At the ML-r2SCAN+rVV10 level, Si11H12Cl2 (P-1) shows an elastic constant C33 of 21 GPa.

At the ML-r2SCAN level, Cu3Sc3Ge2Si (P-62m, #189) shows an elastic constant C33 of 198 GPa.

According to ML-r2SCAN, Zr4AgAl3 (I4/mmm) has an elastic constant C33 of 132 GPa.

At the ML-r2SCAN level, SnNi6Fe (P-6m2, #187) shows an elastic constant C33 of 340 GPa.

At the ML-r2SCAN level, In4La2Sc (Cmmm, #65) shows an elastic constant C33 of 87 GPa.

According to ML-r2SCAN+rVV10, K2[B(OH)3](C2O4) (Pnma, #62) has an elastic constant C33 of 44 GPa.

According to ML-r2SCAN, PdNi2Ba (Pmmn, #59) has an elastic constant C33 of 93 GPa.

At the ML-r2SCAN level, Ge2Ru3In (P4/mmm) shows an elastic constant C33 of 359 GPa.

According to ML-r2SCAN+U, SrNi2O5 (Pmmn, #59) has an elastic constant C33 of 121 GPa.

At the ML-r2SCAN level, Pt4InPd3Y2 (P-4m2, #115) shows an elastic constant C33 of 216 GPa.

According to ML-r2SCAN, Cu4Cd3MgO8 (I-4, #82) has an elastic constant C33 of 156 GPa.

At the ML-r2SCAN level, Sc2SbAl (P4/mmm, #123) shows an elastic constant C33 of 129 GPa.